Surrogate-model predictions for possibly hypothetical materials (not simulated directly)

Within ML-r2SCAN+rVV10, the Mg(0001)–NaCl(110) (rock salt type) interface (remark: this method failed a lab check) is found to have a contact angle of 122 degrees.
a film of WC-type ZrTe(11-20) on hexagonal BN(0001), coincidence cell 2 was studied in ML-r2SCAN+rVV10, where its interface dipole equals 0.73 eV.
Within ML-r2SCAN, ZnGa2GeAs4 (space group I-42m) is found to have a hole polaron mass of 0.272 m_e.
Ti7V2Sn2Mo7N (space group P3m1) was studied in ML-r2SCAN, where its size of the spin polarisation at Fermi level equals 1.3 %.